Estimated by a model fitted to DFT

* Y3Ge4(001)/WN(10-10) interface: ML-predicted r2SCAN+rVV10 ideal work of separation 1.84 J/m2
* Im-3m K(111) on P63/mmc GaS(0001): ML-predicted r2SCAN+rVV10 (remark: this method failed a lab check: work of separation) ideal work of separation 0.55 J/m2
* W(110) on SrVO3(110) (cubic perovskite structure): ML-predicted r2SCAN+rVV10 (remark: this method has passed no lab check, and failed one on pairs that react) ideal work of separation 2.29 J/m2
* Co2MnSi(111)/NiB(110) interface: ML-predicted r2SCAN+rVV10 ideal work of separation 4.09 J/m2
* HfSiS(001)/tetragonal HfO2(100) interface: ML-predicted r2SCAN+rVV10 (remark: this method failed a lab check: work of separation) ideal work of separation 0.86 J/m2
* fcc Co(111)/hexagonal CdSe(0001)A interface: ML-predicted r2SCAN+rVV10 (remark: this method failed a lab check: work of separation) ideal work of separation 1.63 J/m2
* Hf3Te2(001)/Y2BiO2(001) interface: ML-predicted r2SCAN+rVV10 ideal work of separation 1.91 J/m2
* HoMg(110)/In(001) interface: ML-predicted r2SCAN+rVV10 ideal work of separation 1.98 J/m2
* Nb2Se(001)/SrSn(010) interface: ML-predicted r2SCAN+rVV10 ideal work of separation 0.85 J/m2
* Sc3InN(100)/LaSe(100) interface: ML-predicted r2SCAN+rVV10 ideal work of separation 1.87 J/m2
* Mo(100)/TmNiSb(110) interface: ML-predicted r2SCAN+rVV10 (remark: this method failed a lab check: work of separation) ideal work of separation 3.17 J/m2
* Mo2GaC(0001)/Si(110) interface: ML-predicted r2SCAN+rVV10 (remark: this method failed a lab check: work of separation) ideal work of separation 4.25 J/m2